Output of a DFT surrogate for known or invented materials

Crystal, Symmetry, System, Method, Remark, Result
non-crystalline As₀.₃₅Te₀.₃₃Si₀.₃₂, -, -, ML-r2SCAN+rVV10, a learned potential made the glass, density (d) 4.36 g/cm^3
K2GeBr4Cl2, I4/mmm, (101) surface, an ML model of the study of adsorption in HSE06 (starting from r2SCAN's structures), -, ΔE_ads(OH) at the HSE06 level 1.83 eV
non-crystalline Ti₀.₆₉Al₀.₃₁Ox, -, -, ML-r2SCAN+rVV10, a learned potential made the glass, density (d) 3.73 g/cm^3
TiB (001) on hexagonal MoS₂ (0001), -, -, ML-r2SCAN+rVV10 with HSE06 band edges, this method failed a lab check, electron injection barrier 0.56 eV